Machine-learning estimates, not calculations

Task: estimate the ML-HSE06 result for As on N's site next to Ta on B's site in h-BN in P63/mmc.
Answer: pairing energy (EF at the CBM, positive if bound) 1.62 eV

Task: estimate the surrogate HSE06 result for Cl on O's site next to Te on O's site in monoclinic ZrO2 in P21/c.
Answer: pairing energy (Cl_O× + Te_O× → (Cl_O–Te_O)×, positive if bound) 0.63 eV

Q: What does ML-predicted HSE06 give for a Zn–Sc defect pair (Zn_Ga–Sc_Ga) in β-Ga2O3 in C2/m, #12?
A: The pairing energy (Fermi level at the host's own trapped hole's level, positive if bound) is 0.05 eV.

Task: estimate the estimated HSE06 result for a Li–Ca defect pair (Li_Hf–Ca_Hf) in monoclinic HfO2 in P21/c, #14.
Answer: pairing energy (neutral defects, positive if bound) 1.25 eV

Q: What does ML-predicted HSE06 give for Sc on Al's site next to interstitial K in α-Al2O3 in R-3c?
A: The pairing energy (Sc_Al× + K_i• → (Sc_Al–K_i)•, positive if bound) is 0.19 eV.

Task: estimate the ML-predicted HSE06 result for Be on Si's site next to interstitial N in 4H-SiC in P63mc.
Answer: pairing energy (Be_Si′′ + N_i× → (Be_Si–N_i)′′, positive if bound) 0.95 eV

Q: What does estimated HSE06 give for a Li–Sn defect pair (Li_i–Sn_Ga) in GaN?
A: The pairing energy (neutral defects, positive if bound) is -0.13 eV.

Q: What does surrogate HSE06 give for Cu on Zn's site next to interstitial K in wurtzite ZnO in P63mc?
A: The pairing energy (Cu_Zn× + K_i• → (Cu_Zn–K_i)•, positive if bound) is 0.21 eV.

Task: estimate the estimated HSE06 result for a Mn–La defect pair (Mn_Ti–La_Ti) in rutile TiO2 in P42/mnm, #136.
Answer: pairing energy (La_Ti′ + Mn_Ti× → (La_Ti–Mn_Ti)′, positive if bound) 0.1 eV

Task: estimate the ML-estimated HSE06 result for interstitial vanadium neighboring a W-for-Al substitution in AlN.
Answer: pairing energy (W_Al••• + vanadium_i•• → (W_Al–vanadium_i)•••••, positive if bound) -2.18 eV

Q: What does ML-HSE06 give for a Cu–B defect pair (Cu_In–B_In) in bixbyite In2O3?
A: The pairing energy (B_In• + Cu_In• → (B_In–Cu_In)••, positive if bound) is 0.38 eV.

Q: What does ML-estimated HSE06 give for a Zn–Cu defect pair (Zn_Hf–Cu_Zr) in HfZrO4 in Pc, #7 (atomically ordered alloy)?
A: The pairing energy (EF at the CBM, positive if bound) is -0.63 eV.

Q: What does estimated HSE06 give for a Pd–Ge defect pair (Pd_Si–Ge_Si) in Si?
A: The pairing energy (EF at the CBM, positive if bound) is 0.01 eV.

Task: estimate the surrogate HSE06 result for Be on Ga's site next to Br on As's site in zinc-blende GaAs in F-43m.
Answer: pairing energy (EF at the CBM, positive if bound) 0.44 eV

Q: What does ML-HSE06 give for an O–Re defect pair (O_i–Re_Si) in α-quartz SiO2 in P3221, #154?
A: The pairing energy (Re_Si• + O_i′ → (Re_Si–O_i)×, positive if bound) is 3.67 eV.